Surrogate-model predictions

Sn(100) (I4_1/amd)/GeO2(110) (P4_2/mnm) interface
functional: surrogate r2SCAN+rVV10
remark: this method failed a lab check: work of separation
work of separation: 0.9 J/m²

Nb5Te4(110) (I4/m)/Gd3GaO6(110) (Cmc2_1) interface
functional: surrogate r2SCAN+rVV10
remark: this method failed a lab check: work of separation
work of separation: 0.73 J/m²

ThP(100) (Fm-3m)/IrO2(100) (P4_2/mnm) interface
functional: surrogate r2SCAN+rVV10
work of separation: 3.3 J/m²

I4/m Ti5Te4(110) on Fd-3m Ca2Ta2O7(100)
functional: surrogate r2SCAN+rVV10
remark: this method failed a lab check: work of separation
work of separation: 0.82 J/m²

Al3Sc(111) in contact with RuB2(110)
functional: surrogate r2SCAN+rVV10
remark: this method has passed no lab check, and failed one on pairs that react
work of separation: 3.29 J/m²

P63/mmc CuS(0001) on Pnma BiCuS2(001)
functional: surrogate r2SCAN+rVV10
remark: this method failed a lab check: work of separation
work of separation: 0.95 J/m²

TbHg(111) (Pm-3m)/MoB(001) (I4_1/amd) interface
functional: surrogate r2SCAN+rVV10
work of separation: 3.03 J/m²

I-42d CuGaS2(110) on P-43m Cu3VS4(110)
functional: surrogate r2SCAN+rVV10
work of separation: 0.84 J/m²

TbTe(100) (Fm-3m)/TiN(100) (Fm-3m) interface
functional: surrogate r2SCAN+rVV10
work of separation: 0.91 J/m²

Pt3Ge(112) (I4/mcm)/Pd3Sn(110) (Pm-3m) interface
functional: surrogate r2SCAN+rVV10
work of separation: 3.45 J/m²

ScRh3(100) (Pm-3m)/YB12(110) (Fm-3m) interface
functional: surrogate r2SCAN+rVV10
work of separation: 4.76 J/m²

P-3m1 La2O3(0001) on R-3m RbHoS2(0001)
functional: surrogate r2SCAN+rVV10
work of separation: 0.19 J/m²

CoAl(110) in contact with RuSi(110)
functional: surrogate r2SCAN+rVV10
remark: this method has passed no lab check, and failed one on pairs that react
work of separation: 4.22 J/m²

ScGe(010) (Cmcm)/PdCu3(100) (Pm-3m) interface
functional: surrogate r2SCAN+rVV10
work of separation: 2.81 J/m²

ZnSb2O6(100) (P4_2/mnm)/BaZrO3(100) (Pm-3m) interface
functional: surrogate r2SCAN+rVV10
work of separation: 1.02 J/m²

Sr(0001) (P6_3/mmc)/ZnS(110) (F-43m) interface
functional: surrogate r2SCAN+rVV10
remark: this method failed a lab check: work of separation
work of separation: 1.07 J/m²

P4/nmm BiOBr(001) on Pa-3 MgSe2(100)
functional: surrogate r2SCAN+rVV10
work of separation: 0.22 J/m²

CaGeN2(110) (I-42d)/AlAs(110) (F-43m) interface
functional: surrogate r2SCAN+rVV10
work of separation: 1.04 J/m²

BaNb4O6(001) (P4/mmm)/Ca4As2O(001) (I4/mmm) interface
functional: surrogate r2SCAN+rVV10
remark: this method failed a lab check: work of separation
work of separation: 0.93 J/m²

P-62m Pd2Si(11-21) on Fm-3m Th(100)
functional: surrogate r2SCAN+rVV10
work of separation: 3.01 J/m²

Ba2TiO4(10-1) (P2_1/c)/HoNiSb(110) (F-43m) interface
functional: surrogate r2SCAN+rVV10
work of separation: 1.37 J/m²

SnS(100) (Pnma)/TeO3(01-12) (R-3c) interface
functional: surrogate r2SCAN+rVV10
work of separation: 1.72 J/m²

Pm-3m VRh3(110) on P42/mnm MgF2(110)
functional: surrogate r2SCAN+rVV10
remark: this method failed a lab check: work of separation
work of separation: 0.85 J/m²

Sr3SnO(100) (Pm-3m)/PtAs2(100) (Pa-3) interface
functional: surrogate r2SCAN+rVV10
remark: this method failed a lab check: work of separation
work of separation: 1.77 J/m²

Fd-3m LaPt2(111) on Fd-3m LaRu2(111)
functional: surrogate r2SCAN+rVV10
work of separation: 3.24 J/m²

PbO(100) (Pbcm)/Si(110) (Fd-3m) interface
functional: surrogate r2SCAN+rVV10
work of separation: 0.43 J/m²

W(110) (Im-3m)/CsICl2(10-11) (R-3m) interface
functional: surrogate r2SCAN+rVV10
remark: this method failed a lab check: work of separation
work of separation: 1.98 J/m²

PrMg(100) (Pm-3m)/HfN(100) (Fm-3m) interface
functional: surrogate r2SCAN+rVV10
work of separation: 1.73 J/m²

Co(0001) in contact with Si-terminated Mo5Si3(110)
functional: surrogate r2SCAN+rVV10
remark: this method has passed no lab check, and failed one on pairs that react
work of separation: 4.25 J/m²

FePt(101) (P4/mmm)/Cu3Au(111) (Pm-3m) interface
functional: surrogate r2SCAN+rVV10
work of separation: 3.49 J/m²

NbO(110) (Pm-3m)/SrMg(110) (Pm-3m) interface
functional: surrogate r2SCAN+rVV10
work of separation: 1.62 J/m²

Ta3B2(110) (P4/mbm)/TaMoN(001) (P4/nmm) interface
functional: surrogate r2SCAN+rVV10
work of separation: 3.26 J/m²